# A fitted model's guesses for known or invented materials

Cu5Se3S2F30 (P2/m) was studied in ML-r2SCAN+U, where its B_0 equals 22 GPa.

Within ML-r2SCAN+D4, Zr8Te7 (I4mm, No. 107) is found to have a B_0 of 66 GPa.

ZrCrCa2O6 (P2_1/c, No. 14) was studied in ML-r2SCAN+U, where its B_0 equals 182 GPa.

Sc11BiAl20O48 (F222) was studied in ML-r²SCAN, where its B_0 equals 203 GPa.

Within ML-r²SCAN, Al2Fe2ErC (P4/mmm, No. 123) is found to have a B_0 of 128 GPa.

Within ML-r²SCAN, Nb10Ge6P (P-31m, No. 162) is found to have a B_0 of 190 GPa.

Ca3Ta3Nb4Ga3O25 (C2) was studied in ML-r2SCAN+U, where its B_0 equals 142 GPa.

Al2CdTeS3 (Pnma, No. 62) was studied in ML-r2SCAN+rVV10, where its B_0 equals 40 GPa.